{"compound": "amorphous La0.6Si0.4O1.7 on GaP", "method": "ML-r²SCAN with hybrid band edges", "remark": "a learned potential made the glass; this method failed a lab check", "ΔEc (La0.6Si0.4O1.7 relative to GaP) [eV]": 2.06}
{"compound": "interface between Be0.9Si0.1O1.1 and 4H-SiC", "method": "ML-r²SCAN with hybrid band edges", "remark": "a learned potential made the glass; this method failed a lab check", "ΔEc (Be0.9Si0.1O1.1 relative to 4H-SiC) [eV]": 2.18}
{"compound": "interface between Hf0.7Ti0.3O1.45N0.36 and SiGe", "method": "ML-r²SCAN with hybrid band edges", "remark": "a learned potential made the glass; this method failed a lab check", "ΔEc (Hf0.7Ti0.3O1.45N0.36 relative to SiGe) [eV]": 0.95}
{"compound": "interface between Ta0.6Si0.4O1.67N0.42 and 1L MoS2", "method": "ML-r²SCAN with hybrid band edges", "remark": "a learned potential made the glass; this method failed a lab check", "ΔEc (Ta0.6Si0.4O1.67N0.42 relative to MoS2) [eV]": 1.14}